A fitted model's guesses for possibly hypothetical materials (not simulated directly).

[ML-r²SCAN] Mn3As2 (C2/m): magnetisation = 0.007 T
[ML-r²SCAN] Mn5Cu2Sn3 (P4mm): size of the spin polarisation at Fermi level = 1.0 %